Surrogate-model predictions

According to surrogate HSE, Ga_Al-Fe_Al in corundum (alumina) (remark: shallow levels aren't counted) has a trap level Et − Ev (−2/−3) of 7.99 eV.

According to surrogate HSE, P on Si's site next to Pd on C's site in 4H-SiC (P63mc) (remark: shallow levels aren't counted) has a trap level Et − Ev (+1/0) of 1.4 eV.